Within ML-r2SCAN+rVV10 with HSE06 band edges, 1L-α-In2Se3 (tetrahedral In down) contacted by Ru(11-20) (remark: this method failed a lab check) is found to have an n-type SBH of 0.3 eV.
The (312) facet of Tl2AsSe (space group P4/mmm, tetragonal) was studied in ML-r2SCAN+D4, where its γ_surf equals 0.3 J/m^2.
Within ML-r2SCAN, YCoP (space group I41md) is found to have a ΔH_f of -1.1 eV/atom.
I41/amd YSi2(001) on P-3m1 CaMg2As2(0001) was studied in ML-r2SCAN+rVV10 with HSE06 band edges (remark: this method failed a lab check), where its n-type SBH equals 1.3 eV.
Within ML-r2SCAN+rVV10, amorphous Al70N30 oxynitride with 21% N (remark: a learned potential made the glass) is found to have a ΔE_form of -2.4 eV/atom.
Within ML-r2SCAN, aluminum tantalate (space group I41md, tetragonal) is found to have an electron effective mass of 1.3 m0.
Within ML-r2SCAN+rVV10, the (101) facet of AgK2CsS2 (space group Pnnm, orthorhombic) (from the bulk band edges) is found to have a VBM depth below vacuum of 3.2 eV.
Within ML-r2SCAN+U, W2SnHfO8 (space group C2/c, monoclinic) is found to have a G of 69 GPa.
the GaAsP (P content 93.75%)/GeSn (Sn content 12.5%) heterojunction on In0.35Ga0.65As(110) was studied in ML-HSE06 + SOC (remark: this method failed a lab check), where its ΔE_v (GaAs0.0625P0.9375 relative to Ge0.875Sn0.125) equals -0.8 eV.
Within ML-r2SCAN+rVV10, GeTeSe (space group C2/c, monoclinic) is found to have a ΔH_f of -0.1 eV/atom.
Within ML-r2SCAN, Au4CdRb2Se2S2 (space group P21/c, monoclinic) is found to have a G of 7 GPa.
Tc6Mg5La2Ge8 (space group R-3m, rhombohedral) was studied in ML-r2SCAN, where its predicted electronic band gap equals 0.0 eV.